Estimated by a model fitted to DFT

{"formula": "lanthanum monotelluride (100) (Fm-3m)/tungsten mononitride (10-10) (P-6m2)", "xc": "ML-estimated r2SCAN+rVV10", "work of separation W_sep [J/m²]": 2.1}